Estimates for ideal, clean interfaces

We ran ML-estimated r2SCAN+rVV10 on a CsCl-type NdCd(100)/tetragonal Hf3Ge(100) stack and found that its work of separation W_sep is 2.99 J m⁻².
We ran ML-estimated r2SCAN+rVV10 on a hexagonal PtSn(10-11)/fcc Pb(111) stack and found that its work of separation W_sep is 1.91 J m⁻².
We ran ML-estimated r2SCAN+rVV10 on Cu3Au(111) deposited on Sr-terminated SrSnO3(010) (remark: this method failed a lab check: a work of adhesion's change between two substrates) and found that its work of separation W_sep is 0.91 J m⁻².
When Pnma GeS(001) on P63/mmc SrIn2P2(0001) is calculated with ML-estimated r2SCAN+rVV10, the work of separation W_sep is 0.89 J m⁻².
We ran ML-estimated r2SCAN+rVV10 on Pt3Sn(111) deposited on Ti-terminated Ti3SiC2(0001) (remark: this method has passed no lab check, and failed one on pairs that react) and found that its work of separation W_sep is 5.01 J m⁻².
When P42/nmc ZrO2(001) on Fm-3m BaF2(111) is calculated with ML-estimated r2SCAN+rVV10, the work of separation W_sep is 1.34 J m⁻².
We ran ML-estimated r2SCAN+rVV10 on a rhombohedral Ti5Al2C3(0001)/hexagonal TaB2(10-11) stack and found that its work of separation W_sep is 4.53 J m⁻².
We ran ML-estimated r2SCAN+rVV10 on Im-3m Mo(110) on Pbcn V2C(111) and found that its work of separation W_sep is 4.72 J m⁻².
We ran ML-estimated r2SCAN+rVV10 on an antiperovskite Na3OCl(110)/monoclinic Ga2Se3(010) stack and found that its work of separation W_sep is 1.01 J m⁻².
When P63/mmc Cd(0001) on Fm-3m SnF3(100) is calculated with ML-estimated r2SCAN+rVV10 (remark: this method failed a lab check: work of separation), the work of separation W_sep is 0.3 J m⁻².
When Fm-3m TbAs(100) on P-62m CaP(10-10) is calculated with ML-estimated r2SCAN+rVV10 (remark: this method failed a lab check: work of separation), the work of separation W_sep is 1.11 J m⁻².
When Sb(0001) deposited on InTaO4(010) is calculated with ML-estimated r2SCAN+rVV10 (remark: this method failed a lab check: a work of adhesion's change between two substrates), the work of separation W_sep is 0.47 J m⁻².
We ran ML-estimated r2SCAN+rVV10 on a rutile RuO2(100)/orthorhombic BaCl2(001) stack (remark: this method failed a lab check: work of separation) and found that its work of separation W_sep is 0.53 J m⁻².
When a cubic NdB6(111)/orthorhombic RuP2(001) stack is calculated with ML-estimated r2SCAN+rVV10 (remark: this method failed a lab check: work of separation), the work of separation W_sep is 2.18 J m⁻².
We ran ML-estimated r2SCAN+rVV10 on CuAu(101) on CaF2(110) (fluorite structure) (remark: this method failed a lab check: a work of adhesion's change between two substrates) and found that its work of separation W_sep is 0.52 J m⁻².
When a bcc Ra(110)/cubic ZrRu(100) stack is calculated with ML-estimated r2SCAN+rVV10, the work of separation W_sep is 2.03 J m⁻².
When a cubic LiZn(111)/rhombohedral Bi3Se4(0001) stack is calculated with ML-estimated r2SCAN+rVV10, the work of separation W_sep is 1.18 J m⁻².
We ran ML-estimated r2SCAN+rVV10 on an orthorhombic Y3TaO7(100)/tetragonal ZnSnAs2(110) stack and found that its work of separation W_sep is 0.71 J m⁻².
When P63/m Nb3S4(10-10) on I41/amd Sn(100) is calculated with ML-estimated r2SCAN+rVV10, the work of separation W_sep is 1.45 J m⁻².
We ran ML-estimated r2SCAN+rVV10 on a rhombohedral RbDyS2(10-14)/hexagonal CaIn2P2(10-10) stack and found that its work of separation W_sep is 0.73 J m⁻².
When Hf(0001) deposited on ZnF2(100) is calculated with ML-estimated r2SCAN+rVV10 (remark: this method has passed no lab check, and failed one on pairs that react), the work of separation W_sep is 2.91 J m⁻².
We ran ML-estimated r2SCAN+rVV10 on Cmcm SrSn(111) on Pbam Ru5Si3(110) and found that its work of separation W_sep is 2.44 J m⁻².
We ran ML-estimated r2SCAN+rVV10 on a trigonal Co2AlSi2(0001)/rhombohedral YOF(01-12) stack (remark: this method failed a lab check: work of separation) and found that its work of separation W_sep is 1.44 J m⁻².
We ran ML-estimated r2SCAN+rVV10 on a hexagonal Ho(0001)/hexagonal MgTe(10-10) stack (remark: this method failed a lab check: work of separation) and found that its work of separation W_sep is 1.16 J m⁻².
We ran ML-estimated r2SCAN+rVV10 on a hexagonal Ti2AlC(0001)/orthorhombic Ru5Si3(100) stack and found that its work of separation W_sep is 5.17 J m⁻².
We ran ML-estimated r2SCAN+rVV10 on a fcc Co(110)/cubic In2O3(110) stack (remark: this method failed a lab check: work of separation) and found that its work of separation W_sep is 2.43 J m⁻².
We ran ML-estimated r2SCAN+rVV10 on an α-Ta(110)/tetragonal FeF2(101) stack (remark: this method failed a lab check: work of separation) and found that its work of separation W_sep is 2.18 J m⁻².
When a tetragonal Ti4O5(101)/tetragonal ZrS(001) stack is calculated with ML-estimated r2SCAN+rVV10, the work of separation W_sep is 1.88 J m⁻².
When an α-W(110)/orthorhombic FeP2(101) stack is calculated with ML-estimated r2SCAN+rVV10 (remark: this method failed a lab check: work of separation), the work of separation W_sep is 4.43 J m⁻².
We ran ML-estimated r2SCAN+rVV10 on an α-W(110)/rhombohedral RbYS2(0001) stack (remark: this method failed a lab check: work of separation) and found that its work of separation W_sep is 0.28 J m⁻².
We ran ML-estimated r2SCAN+rVV10 on a rhombohedral Ni3Se2(10-11)/B27-TiB(001) stack and found that its work of separation W_sep is 3.02 J m⁻².
We ran ML-estimated r2SCAN+rVV10 on Fe(110) on Ta2C(01−11) (anti-CdI2 structure) (remark: this method has passed no lab check, and failed one on pairs that react) and found that its work of separation W_sep is 4.34 J m⁻².